Q: What does ML-r2SCAN with HSE06 band edges give for Si incorporated on the C sublattice in B4C (Cm) (growth conditions giving the lowest defect formation energy) (remark: further charges may be stable)?
A: The formation energy at the VBM for charge state 0 is 1.4 eV.

Task: estimate the ML-r2SCAN with HSE06 band edges result for Zr on Lu's site in LuBiO3 (Pnma) (in the growth that favours it most) (remark: further charges may be stable).
Answer: formation energy at the VBM for charge state 0 1.6 eV

Task: estimate the ML-r2SCAN+rVV10 with HSE06 band edges result for a Ba self-interstitial in Ba3ZnS4 (P-43m) (growth conditions giving the lowest defect formation energy) (remark: further charges may be stable).
Answer: formation energy at the VBM for charge state 0 4.1 eV

Q: What does ML-r2SCAN with HSE06 band edges give for Li incorporated on the Mg sublattice in MgB2C2 (Cmce) (growth conditions giving the lowest defect formation energy) (remark: further charges may be stable)?
A: The formation energy at the VBM for charge state 0 is 1.4 eV.

Q: What does ML-r2SCAN with HSE06 band edges give for C incorporated on the Te sublattice in FeTe2 (Pnnm) (growth conditions giving the lowest defect formation energy) (remark: further charges may be stable)?
A: The formation energy at the VBM for charge state 0 is 4.3 eV.

Task: estimate the ML-r2SCAN with HSE06 band edges result for H in an interstitial position in beta-Lu2Si2O7 (growth conditions giving the lowest defect formation energy) (remark: further charges may be stable).
Answer: formation energy at the VBM for charge state 0 3.0 eV

Task: estimate the ML-r2SCAN with HSE06 band edges result for a Na-site vacancy in Na2Li2Mn2P2S (I4mm) (growth conditions giving the lowest defect formation energy) (remark: further charges may be stable).
Answer: formation energy at the VBM for charge state 0 1.1 eV

Q: What does ML-r2SCAN with HSE06 band edges give for Mn incorporated on the vanadium sublattice in Sr2BiV3O11 (P-1) (growth conditions giving the lowest defect formation energy) (remark: further charges may be stable)?
A: The formation energy at the VBM for charge state 0 is 1.0 eV.

Task: estimate the ML-r2SCAN with HSE06 band edges result for Cd on Ca's site in CdCaO2 (Pna21) (in the growth that favours it most) (remark: further charges may be stable).
Answer: formation energy at the VBM for charge state 0 0.0 eV

Task: estimate the ML-r2SCAN+rVV10 with HSE06 band edges result for F incorporated on the Se sublattice in InSe (R3m) (growth conditions giving the lowest defect formation energy) (remark: further charges may be stable).
Answer: formation energy at the VBM for charge state 0 1.5 eV

Task: estimate the ML-r2SCAN with HSE06 band edges result for a S-site vacancy in ordered ZrSn2.25Ge0.75S8 (Immm) (growth conditions giving the lowest defect formation energy) (remark: further charges may be stable).
Answer: formation energy at the VBM for charge state 0 1.1 eV

Task: estimate the ML-r2SCAN with HSE06 band edges result for Dy incorporated on the Sr sublattice in SrCuScSe2S (Cmcm) (growth conditions giving the lowest defect formation energy) (remark: further charges may be stable).
Answer: formation energy at the VBM for charge state 0 1.4 eV